Estimates from a network trained on simulations for materials that may not exist (not calculations):

| Formula | Space group | System | Theory | Remark | Result |
|---|---|---|---|---|---|
| glassy La0.56Ta0.44O1.94 | - | - | ML-r2SCAN | a learned potential made the glass | static dielectric constant 21.6 |
| glassy Si0.31Te0.24Se0.45 | - | - | ML-HSE06 | a learned potential made the glass | estimated gap without tail states 2.40 eV |
| bcc Nb | - | dilute-limit Al incorporation | ML-r2SCAN | - | heat of solution from its element -0.75 eV |
| Ti(CN2)2 | Cm | - | ML-r2SCAN+rVV10 | - | energy of formation -0.46 eV per atom |
| Pb0.5Ca0.5SnO3/CaSnO3 heterostructure on a (001) LaAl0.75Ga0.25O3 substrate | - | - | an ML model of a dielectric-dependent hybrid + spin-orbit coupling | this method failed a lab check | electron barrier from the first layer into the second 0.15 eV |
| glassy Ge0.28As0.34Te0.38 | - | - | ML-r2SCAN | a learned potential made the glass | static dielectric constant 21.8 |
| Pr3Gd2MgTi2Ir | P-62m | - | ML-r2SCAN | - | bulk modulus 51.3 GPa |
| rhombohedral MgB9N(0001)/rhombohedral ZnPdF6(01-12) junction | - | - | ML-r2SCAN+rVV10 | this method failed a lab check | work of separation 4.50 J/m² |
| PoTe | P2 | (001) surface | ML-r2SCAN+rVV10 | - | surface energy 0.25 J/m² |
| ScSn6Pd3Au3 | R-3m | (0001) surface | ML-r2SCAN | - | work function 4.47 eV |
| Y4CoAg intermetallic | C2/c | - | ML-r2SCAN | - | energy of formation -0.10 eV per atom |
| Sn(BrO3)4 | P-1 | - | ML-r2SCAN+rVV10 | - | mean electron mass 1.28 electron masses |